Rough figures, taken from calculations and perturbed at random

approximate HSE06 hybrid DFT run on wurtzite gallium(III) nitride (space group P63mc, No. 186), beryllium–arsenic complex (Be_Ga–As_N) (remark: As_N–Be_Ga can rearrange into a lower defect) finished: transition level above valence band (0/-1) = 1.71 eV
approximate HSE06 hybrid DFT run on diamond-cubic germanium, tin–boron complex (Sn_Ge–B_Ge) finished: binding energy (positive if they attract) (between neutral defects) = 0.3 eV
approximate r2SCAN meta-GGA run on Ga2O3 (space group C2/m), Fe migration by the interstitial mechanism, β-phase, charge +3, unpaired electrons: 5 finished: migration barrier (along [0 1 0]) = 0.47 eV
approximate HSE06 hybrid DFT run on wurtzite AlN (space group P63mc), Hf on Al's site next to interstitial N finished: binding energy (positive if they attract) (Hf_Al(+1) + N_i(-3) → Hf_Al–N_i(-2)) = 2.42 eV
approximate HSE06 hybrid DFT run on zinc-blende gallium(III) arsenide, silicon–beryllium complex (Si_As–Be_Ga) finished: binding energy (positive if they attract) (Be_Ga(-1) + Si_As(-1) + 2 h⁺ → Be_Ga–Si_As(0)) = -0.06 eV
approximate HSE06 hybrid DFT run on diamond cubic Si (space group Fd-3m), Pd on Si's site next to interstitial H finished: binding energy (positive if they attract) (between neutral defects) = 1.41 eV
approximate HSE06 hybrid DFT run on alpha-quartz silicon dioxide (space group P3221, No. 154), zirconium–carbon complex (Zr_Si–C_O) (remark: C_O–Zr_Si(-1) has rearranged away from the named sites) finished: transition level above valence band (0/-1) = 3.97 eV
approximate HSE06 hybrid DFT run on zinc-blende ZnS (space group F-43m, No. 216), vacancy–aluminum complex (Va_Zn–Al_Zn) finished: binding energy (positive if they attract) (Al_Zn(+1) + v_Zn(-2) → Al_Zn–v_Zn(-1)) = 1.25 eV